Estimated by a model fitted to DFT

3C-SiC (F-43m), nitrogen–magnesium complex (N_Si–Mg_C)
functional: ML-HSE06
pairing energy (Mg_C^2- + N_Si^+ ⇌ (Mg_C–N_Si)^-, positive means attraction): 3.43 eV